ML estimates for known or invented materials:

ML-HSEsol run on BaPbHf2Se6 (space group Pmn21) finished: high-frequency relative permittivity = 9.1
ML-r²SCAN+rVV10 run on C6H10N4O (010) surface (space group P-1) finished: VBM depth below vacuum = 5.38 eV
ML-r²SCAN+rVV10 run on amorphous ZnO–GeO2–WO3–SnO2 (49 mol% ZnO, 29 mol% GeO2, 16 mol% WO3, 6 mol% SnO2) (remark: a learned potential made the glass) finished: dens. = 5.54 g/cm³
ML-r2SCAN meta-GGA run on ThPd4Pt8 (space group I4/mmm), neutral palladium monovacancy, Pd-rich finished: ΔEf = 0.75 eV
ML-r2SCAN meta-GGA run on Mg(NH3)2I2 (space group C2/m), at 300 K finished: kL (no isotope scattering) = 1.93 W/m-K
ML-HSE06, on the structure from r²SCAN+U run on LiTbO2 (space group Pnma) finished: high-frequency relative permittivity = 3.42
ML-r²SCAN with HSE06 band edges run on HfGa3/GaN(0001) metal-semiconductor junction (remark: this method failed a lab check) finished: electron Schottky barrier = 0.37 eV
ML-r²SCAN+rVV10 with HSE06 band edges run on CuPd(110)/SrMoO4(001) interface finished: electron Schottky barrier = 1.20 eV
ML-r²SCAN+rVV10 run on Bi(0001)/LaScO3(010) interface (remark: this method failed a lab check) finished: interfacial work of separation = 0.80 J/m^2
ML-r²SCAN+rVV10 run on ThSb (103) surface (space group I41md) finished: E_surf = 1.17 J/m^2
ML-r2SCAN meta-GGA run on Ta2Nb5V3Co5 (space group P63/mmc) finished: Drude plasma energy ħΩ_p = 1.94 eV
ML-r2SCAN meta-GGA run on Ti3TeIr (space group R3c), neutral iridium monovacancy, Ir-rich finished: ΔEf = 3.72 eV
ML-r2SCAN meta-GGA run on bcc V, rhodium dissolved at low concentration finished: solution energy referenced to the solute's elemental chemical potential = -1.70 eV
ML-HSE06 + spin-orbit coupling run on In0.25Ga0.75As0.4375P0.5625/Al0.4375Ga0.5625P0.1875Sb0.8125 heterojunction, pseudomorphic on InP(001) (remark: this method failed a lab check) finished: ΔEc (Al0.4375Ga0.5625P0.1875Sb0.8125 relative to In0.25Ga0.75As0.4375P0.5625) = 0.58 eV
ML-r2SCAN meta-GGA run on amorphous Mg37Co20Zr31Al12 (remark: a learned potential made the glass; the modulus is about 15% above a fully relaxed glass's) finished: Young's modulus (Y) = 72 GPa
ML-r2SCAN meta-GGA run on Zr5TiRu4 (space group P-62m) finished: Drude plasma energy ħΩ_p = 3.34 eV